Estimated by a model fitted to DFT

* monoclinic hafnia, F_O-Si_O pair: ML-predicted HSE06 (remark: shallow levels aren't counted) trap level E_t − E_v (5+/3+) 2.45 eV